Ni₃CdGa₂ [#123] by ML-DFT-r2SCAN -> average speed of sound 2.55 km s⁻¹